Machine-learning estimates for real and hypothetical materials (not calculations).

[ML-r2SCAN+rVV10] ML WSSe (S side down)/antimony(011̄2) interface: unrelaxed work of separation = 0.35 J/m²
[ML-r2SCAN+rVV10] monolayer MoSSe (Se side down) on In(101): unrelaxed work of separation = 0.44 J/m²
[ML-r2SCAN+rVV10] ML bismuth oxychloride/Ti₃C₂Cl₂ interface: unrelaxed work of separation = 0.21 J/m²
[ML-r2SCAN+rVV10] ML zirconium disulfide/iridium(110) interface: unrelaxed work of separation = 2.36 J/m²
[ML-r2SCAN+rVV10] ML molybdenum disulfide/copper(111) interface: unrelaxed work of separation = 1.00 J/m²
[ML-r2SCAN+rVV10] ML tungsten disulfide/iridium(100) interface: unrelaxed work of separation = 1.66 J/m²
[ML-r2SCAN+rVV10] ML hafnium diselenide/copper(110) interface: unrelaxed work of separation = 1.00 J/m²
[ML-r2SCAN+rVV10] ML tin monoxide/gold(111) interface: unrelaxed work of separation = 1.12 J/m²